Estimates, from a fitted model

Table. ML-estimated volume per atom [Å^3].
YRh4B3.68Si0.32 | 11.88
CeVS3 | 19.57
K3Li3As2 | 26.1
TaSeBr3 | 28.9
AlPd4Au | 14.85
Ba3NaO | 43.7
Cd6H11C6Br13N2 | 20.2
Al0.02Au0.98 | 16.87
Zn4In6S13 | 22.5
Nd3MnGaSe7 | 24.5
Cs3ZnCl4NO3 | 27.0
CaY2NiS5 | 20.9
Tl(ZnSe)2 | 24.3
Pr3Si2I3O7 | 19.83
NdAl5SH3MoO8 | 11.83
BaCl7CuFe | 24.6
SrZrGe2O7 | 13.95
trigonal Ca3TiZn2Si2As6O20 [P-3c1] | 13.74
Tb2Fe2In | 21.0
Cs2RbFeC6N6 | 21.1
Br2C6CuH8O2 | 11.81
K2W4O13 | 14.22
hexagonal Hf3Cr3AgF20 [P6_3/m] | 15.43
GeSb2 | 27.1